However they are worded, all statements below give machine-learned estimates of the named method's results, not calculations or measurements. Some random noise has been added.

Result for the complex formed when a single N interstitial joins a single As4V defect in diamond-cubic Ge (Fd-3m), surrogate HSE06 level, attachment energy (one extra neutral interstitial joining a neutral cluster, positive if bound): about 0.11 eV.
For a system consisting of a Ca substitutional on Si neighboring interstitial Zn (Ca_Si–Zn_i) in zinc-blende SiGe (atomically ordered alloy), the surrogate HSE06 binding energy (positive if they attract) (between neutral defects) is 2.8 eV.
The surrogate HSE06 result for the trapping energy (energy released when the neutral cluster binds one more neutral interstitial) of the defect in α-Ge made by adding Ti at an interstitial site to a vacancy with one Se on neighbouring lattice sites is 2.69 eV.
The binding energy (positive if they attract) (between neutral defects) obtained with surrogate HSE06 for the complex formed by substitutional hafnium and interstitial nitrogen in diamond-cubic Ge (Fd-3m) is 2.35 eV.
Based on surrogate HSE06, the E_bind (neutral defects, positive means attraction) for an As-for-Si substitution paired with an In-for-Ge substitution (As_{Si}–In_{Ge}) in zincblende SiGe (modeled as an ordered alloy) is estimated at 1.76 eV.
